Machine-learning estimates, not calculations

formula  method  remark  result
ScB12 (111) (Fm-3m)/BaMg2P2 (0001) (P-3m1) stack  ML-estimated r2SCAN+rVV10  this method failed a lab check: work of separation  ideal work of separation (W_sep) 1.63 J/m2
Sr (001)/B-terminated MoB2 (0001) (rhombohedral MoB2 structure) interface  ML-estimated r2SCAN+rVV10  this method has passed no lab check, and failed one on pairs that react  separation work 2.63 J/m2
Fm-3m NbC(100) on P63/mmc Tm(0001)  ML-estimated r2SCAN+rVV10  -  ideal work of separation (W_sep) 3.02 J/m2
I4/mmm WSi2(001) on P42/mnm IrO2(110)  ML-estimated r2SCAN+rVV10  -  ideal work of separation (W_sep) 4.37 J/m2
I4/mcm TiSb2(110) on P4/mbm Hf3Si2(110)  ML-estimated r2SCAN+rVV10  -  ideal work of separation (W_sep) 3.04 J/m2
Fe4N (100) (Pm-3m)/IrO2 (100) (P4_2/mnm) stack  ML-estimated r2SCAN+rVV10  -  ideal work of separation (W_sep) 4.85 J/m2
LuRh2 (100) (Fd-3m)/SmRh (100) (Pm-3m) stack  ML-estimated r2SCAN+rVV10  -  ideal work of separation (W_sep) 4.12 J/m2
Pm-3m LaSn3(110) on P-6m2 MoP(0001)  ML-estimated r2SCAN+rVV10  -  ideal work of separation (W_sep) 3.29 J/m2
Re (0001)/N-terminated Ti3AlN (111) (antiperovskite structure) interface  ML-estimated r2SCAN+rVV10  this method has passed no lab check, and failed one on pairs that react  separation work 4.38 J/m2
BaS3 (100) (P-42_1m)/SrIn2P2 (0001) (P6_3/mmc) stack  ML-estimated r2SCAN+rVV10  -  ideal work of separation (W_sep) 1.58 J/m2
CuScO2 (10-10) (P6_3/mmc)/BaPdS2 (110) (Cmcm) stack  ML-estimated r2SCAN+rVV10  -  ideal work of separation (W_sep) 0.47 J/m2
LuIr2 (111) (Fd-3m)/Co (111) (Fm-3m) stack  ML-estimated r2SCAN+rVV10  -  ideal work of separation (W_sep) 3.81 J/m2
W (110) (Im-3m)/Cd (10-11) (P6_3/mmc) stack  ML-estimated r2SCAN+rVV10  -  ideal work of separation (W_sep) 2.79 J/m2
CuMnAs (100) (P4/nmm)/Si3N4 (0001) (P6_3/m) stack  ML-estimated r2SCAN+rVV10  this method failed a lab check: work of separation  ideal work of separation (W_sep) 2.3 J/m2
NiGe (101) (Pnma)/SrMg2Sb2 (0001) (P-3m1) stack  ML-estimated r2SCAN+rVV10  this method failed a lab check: work of separation  ideal work of separation (W_sep) 1.52 J/m2
Mg (10-11) (P6_3/mmc)/WP2 (021) (Cmc2_1) stack  ML-estimated r2SCAN+rVV10  -  ideal work of separation (W_sep) 1.98 J/m2
RuAl(110) on MoB2(01−12) (rhombohedral MoB2 structure)  ML-estimated r2SCAN+rVV10  this method has passed no lab check, and failed one on pairs that react  separation work 3.94 J/m2
ScSe (100) (Fm-3m)/MoS2 (0001) (P6_3/mmc) stack  ML-estimated r2SCAN+rVV10  this method failed a lab check: work of separation  ideal work of separation (W_sep) 0.63 J/m2
Ni (111)/KCl (001) (rock salt structure) interface  ML-estimated r2SCAN+rVV10  this method failed a lab check: a work of adhesion's change between two substrates  separation work 0.45 J/m2
I-42d ZnGeP2(100) on F-43m AlP(100)  ML-estimated r2SCAN+rVV10  -  ideal work of separation (W_sep) 2.38 J/m2
ZrSiS (001) (P4/nmm)/Nb4N5 (001) (I4/m) stack  ML-estimated r2SCAN+rVV10  -  ideal work of separation (W_sep) 1.12 J/m2
Ni5Ge3 (110) (C2)/LiPd (0001) (P-6m2) stack  ML-estimated r2SCAN+rVV10  -  ideal work of separation (W_sep) 2.62 J/m2
TiB2 (0001) (P6/mmm)/AgTcO4 (101) (I4_1/a) stack  ML-estimated r2SCAN+rVV10  this method failed a lab check: work of separation  ideal work of separation (W_sep) 5.13 J/m2
Cs (100) (Im-3m)/TiB2 (10-11) (P6/mmm) stack  ML-estimated r2SCAN+rVV10  -  ideal work of separation (W_sep) 0.78 J/m2